Neural-network predictions for materials that may not exist (not simulated directly).

ML-r2SCAN+rVV10, quasi-harmonic to first order run on RbLi11P4 [#221] finished: r2SCAN-calculated average linear thermal expansivity at T = 300 K = 31.8 ×10⁻⁶ K⁻¹
ML-r2SCAN+rVV10 run on Nb(110) bonded to VB(101) (remark: this method failed a lab check) finished: reversible work per unit area to separate the interface into two free surfaces = 4.76 J/m²
ML-r2SCAN run on KV4O10F(100) slab [#36], from the bulk band edges finished: IP = 7.19 eV
ML-HSE06 run on NiRuSe4 [#14] finished: estimated Eg = 1.09 eV
ML-r2SCAN run on Bi2Mo3O12 [#15] finished: estimated Eg = 2.93 eV
ML-r2SCAN run on Ca3Ti2O7 [Imm2], (132) surface, from the bulk band edges finished: IP = 5.88 eV
ML-r2SCAN run on amorphous Fe72Ni14B14 (remark: a learned potential made the glass) finished: volumetric mass density = 7.61 g cm⁻³
ML-r2SCAN run on glassy Mg0.51Al0.41Ti0.08O1.28 (remark: a learned potential made the glass) finished: formation energy = -2.99 eV atom⁻¹
ML-r2SCAN run on As5P5Se3S2 [#61] finished: electron effective mass = 1.34 m_e
ML-HSE06 run on AgNiTc2O8 [C2/m] finished: estimated Eg = 0.00 eV
ML-r2SCAN run on YZn/InGaP2(001) metal-semiconductor junction finished: interface energy E_int = -1.65 J/m²
ML-r2SCAN run on NiHf(CS3)2 [#148] finished: K0 = 31.9 GPa
ML-r2SCAN+rVV10 run on Ru(0001) bonded to Re-terminated ReB2(0001) (remark: this method failed a lab check) finished: reversible work per unit area to separate the interface into two free surfaces = 5.75 J/m²
ML-r2SCAN run on Ba2Mg7V14SiC42 [Imm2], (110) surface finished: work function = 3.57 eV
ML-DD-r2SCANH run on Zn2AsP [P212121] finished: estimated Eg = 1.23 eV
ML-r2SCAN+rVV10 run on glassy Sn0.44Ga0.38Zn0.18O1.63 (remark: a learned potential made the glass) finished: volumetric mass density = 6.04 g cm⁻³
ML-GW (G₀W₀@r2SCAN) run on Ca2MnHfO6 [#1] finished: estimated Eg = 3.31 eV
ML-HSE06 run on NH4BeBr3 [#14] finished: high-frequency dielectric constant = 2.89
ML-HSE06 run on HgSe2 [#20] finished: estimated Eg = 1.27 eV
ML-r2SCAN with HSE06's shift run on glassy Hf0.47Sc0.41Sr0.12O1.68 (remark: a learned potential made the glass; this method failed a lab check) finished: estimated Tauc bandgap Eg = 5.46 eV
ML-r2SCAN run on Na3Li2IO6 [#12] finished: static dielectric constant = 9.4
ML-r2SCAN+rVV10 with HSE06 band edges run on Zn(0001)/single-layer Bi2Te3 junction (remark: this method failed a lab check) finished: n-type Schottky barrier height = -0.67 eV
ML-r2SCAN run on Zr [#194], dilute Bi solute finished: solution energy referenced to the solute's elemental chemical potential = -0.94 eV
ML-r2SCAN run on PtZn on β-Ga2O3(-201) finished: interface energy E_int = 1.42 J/m²